Machine-learning estimates, not calculations

{"formula": "Si₂N₂O", "sg": "Cmc2₁, #36", "case": "pair made of a vanadium interstitial and a H interstitial", "xc": "ML-HSE06 hybrid DFT", "pair binding energy (neutral defects, positive means attraction) [eV]": 3.14}
{"formula": "cubic GaP", "case": "pair made of a Li interstitial and La replacing Ga", "xc": "ML-predicted HSE06 hybrid DFT", "pair binding energy (La_Ga⁰ + Liᵢ⁺¹ ⇌ (La_Ga–Liᵢ)⁺¹, positive means attraction) [eV]": 0.18}
{"formula": "hexagonal La₂O₃", "sg": "P3̄m1, #164", "case": "pair made of a H interstitial and S replacing O", "xc": "estimated HSE06 hybrid DFT", "remark": "shallow levels aren't counted", "transition level ε(+5/+7) measured from the VBM [eV]": 0.96}
{"formula": "alpha-Al2O3", "sg": "R-3c", "case": "As on O's site next to Ca on Al's site", "xc": "estimated HSE06 hybrid DFT", "pair binding energy (As_O⁺³ + Ca_Al⁺¹ ⇌ (As_O–Ca_Al)⁺⁴, positive means attraction) [eV]": 4.05}
{"formula": "CuAu-I ordered InGaAs₂", "sg": "P4̄m2, #115", "case": "pair made of P replacing In and La replacing Ga, compositionally ordered alloy", "xc": "estimated HSE06 hybrid DFT", "remark": "shallow levels aren't counted", "transition level ε(0/+1) measured from the VBM [eV]": 0.54}
{"formula": "diamond cubic Si", "case": "pair made of a substitutional O atom and a substitutional As atom", "xc": "ML-estimated HSE06 hybrid DFT", "pair binding energy (Fermi level at the valence band maximum, positive means attraction) [eV]": 0.4}
{"formula": "cubic Y2O3", "sg": "Ia-3", "case": "Al on Y's site next to Mg on Y's site", "xc": "estimated HSE06 hybrid DFT", "pair binding energy (Fermi level at the conduction band minimum, positive means attraction) [eV]": -0.03}
{"formula": "beta-Ga₂O₃", "sg": "C2/m, #12", "case": "pair made of P replacing O and N replacing O", "xc": "ML-HSE06 hybrid DFT", "remark": "shallow levels aren't counted", "transition level ε(+2/+4) measured from the VBM [eV]": 1.83}
{"formula": "HfZrO4", "sg": "Pc", "case": "Ga on Hf's site next to Sc on Zr's site, an ordered alloy", "xc": "ML-HSE06 hybrid DFT", "pair binding energy (Ga_Hf⁻³ + Sc_Zr⁻¹ ⇌ (Ga_Hf–Sc_Zr)⁻⁴, positive means attraction) [eV]": -0.3}
{"formula": "zinc-blende CdTe", "sg": "F4̄3m, #216", "case": "pair made of a Fe interstitial and a Cu interstitial", "xc": "ML-predicted HSE06 hybrid DFT", "remark": "shallow levels aren't counted", "transition level ε(+1/+2) measured from the VBM [eV]": 0.61}
{"formula": "Y3Al5O12", "sg": "Ia-3d", "case": "C migration by the vacancy mechanism, garnet, on O's site, paired with a vacancy of O, charge 0", "xc": "ML-estimated r2SCAN meta-GGA", "migration barrier [eV]": 2.12}
{"formula": "beta-Si3N4", "sg": "P63/m", "case": "Re on Si's site next to interstitial C", "xc": "ML-estimated HSE06 hybrid DFT", "pair binding energy (Re_Si⁰ + Cᵢ⁻¹ ⇌ (Re_Si–Cᵢ)⁻¹, positive means attraction) [eV]": 2.44}
{"formula": "2H-MoS2", "sg": "P63/mmc", "case": "W on Mo's site next to Zr on Mo's site", "xc": "ML-HSE06 hybrid DFT", "pair binding energy (W_Mo⁰ + Zr_Mo⁻² ⇌ (W_Mo–Zr_Mo)⁻², positive means attraction) [eV]": -0.13}
{"formula": "bixbyite In2O3", "sg": "Ia-3", "case": "As on O's site next to interstitial In", "xc": "estimated HSE06 hybrid DFT", "pair binding energy (As_O⁻¹ + Inᵢ⁺³ ⇌ (As_O–Inᵢ)⁺², positive means attraction) [eV]": 1.91}
{"formula": "HfO2", "sg": "Pca21", "case": "Re on Hf's site next to interstitial O", "xc": "ML-predicted HSE06 hybrid DFT", "pair binding energy (Re_Hf⁰ + Oᵢ⁻² ⇌ (Re_Hf–Oᵢ)⁻², positive means attraction) [eV]": 0.25}
{"formula": "SiC", "sg": "F4̄3m, #216", "case": "O–vacancy pair moving on the Si sublattice, 3C, neutral", "xc": "ML-predicted HSE06 hybrid DFT", "migration barrier [eV]": 6.76}
{"formula": "InGaZnO₄", "sg": "P2/m, #10", "case": "pair made of the In vacancy and Ti replacing Ga, compositionally ordered alloy", "xc": "ML-predicted HSE06 hybrid DFT", "pair binding energy (Ti_Ga⁺¹ + V_In⁰ ⇌ (Ti_Ga–V_In)⁺¹, positive means attraction) [eV]": 0.12}
{"formula": "monoclinic ZrO₂", "sg": "P2₁/c, #14", "case": "pair made of Ga replacing Zr and Ba replacing Zr", "xc": "ML-estimated HSE06 hybrid DFT", "pair binding energy (Ba_Zr⁰ + Ga_Zr⁰ ⇌ (Ba_Zr–Ga_Zr)⁰, positive means attraction) [eV]": 1.72}
{"formula": "TiO2", "sg": "P42/mnm", "case": "P migration by the interstitial mechanism, rutile, charge +3", "xc": "estimated HSE06 hybrid DFT", "migration barrier [eV]": 1.44}
{"formula": "WSe2", "sg": "P63/mmc", "case": "Au migration by the interstitial mechanism, bulk 2H, charge +1", "xc": "ML-estimated r2SCAN meta-GGA", "migration barrier [eV]": 0.86}
{"formula": "cubic diamond (C)", "case": "pair made of a Fe interstitial and a substitutional S atom", "xc": "ML-predicted HSE06 hybrid DFT", "pair binding energy (neutral defects, positive means attraction) [eV]": 2.54}
{"formula": "rutile SnO2", "sg": "P42/mnm", "case": "Ga on Sn's site next to interstitial Cu", "xc": "estimated HSE06 hybrid DFT", "remark": "shallow levels aren't counted", "transition level ε(0/+1) measured from the VBM [eV]": 2.15}
{"formula": "CaF₂", "sg": "Fm3̄m, #225", "case": "interstitial As (Asᵢ) diffusion, fluorite-type, -1 charge state", "xc": "surrogate HSE06 hybrid DFT", "migration barrier [eV]": 0.73}
{"formula": "rutile GeO₂", "sg": "P4₂/mnm, #136", "case": "pair made of W replacing Ge and Nb replacing Ge", "xc": "ML-predicted HSE06 hybrid DFT", "pair binding energy (neutral defects, positive means attraction) [eV]": 0.43}
{"formula": "cubic ZnS", "case": "pair made of Mo replacing Zn and As replacing Zn", "xc": "ML-HSE06 hybrid DFT", "pair binding energy (As_Zn⁰ + Mo_Zn⁰ ⇌ (As_Zn–Mo_Zn)⁰, positive means attraction) [eV]": 0.57}
{"formula": "wurtzite GaN", "sg": "P6₃mc, #186", "case": "pair made of a F interstitial and La replacing Ga", "xc": "ML-estimated HSE06 hybrid DFT", "pair binding energy (Fermi level at the valence band maximum, positive means attraction) [eV]": 0.5}
{"formula": "zinc-blende InP", "sg": "F-43m", "case": "N on P's site next to a vacancy of In", "xc": "estimated HSE06 hybrid DFT", "remark": "shallow levels aren't counted", "transition level ε(-3/-2) measured from the VBM [eV]": 0.99}
{"formula": "zinc-blende ZnSe", "case": "pair made of C replacing Se and Al replacing Zn", "xc": "surrogate HSE06 hybrid DFT", "remark": "shallow levels aren't counted", "transition level ε(-1/0) measured from the VBM [eV]": 0.58}
{"formula": "α-quartz SiO₂", "case": "pair made of Te replacing O and P replacing O", "xc": "estimated HSE06 hybrid DFT", "remark": "shallow levels aren't counted", "transition level ε(0/+1) measured from the VBM [eV]": 3.69}
{"formula": "TaC", "sg": "Fm-3m", "case": "Li migration by the vacancy mechanism, rock-salt, on Ta's site, paired with a vacancy of Ta", "xc": "ML-predicted r2SCAN meta-GGA", "migration barrier [eV]": 4.18}
{"formula": "wurtzite AlN", "case": "pair made of O replacing N and Ag replacing Al", "xc": "ML-predicted HSE06 hybrid DFT", "pair binding energy (Ag_Al⁻² + O_N⁺¹ ⇌ (Ag_Al–O_N)⁻¹, positive means attraction) [eV]": 2.02}
{"formula": "diamond-cubic Ge", "sg": "Fd-3m", "case": "Bi on Ge's site next to Cl on Ge's site", "xc": "surrogate HSE06 hybrid DFT", "remark": "shallow levels aren't counted", "transition level ε(0/+1) measured from the VBM [eV]": 0.45}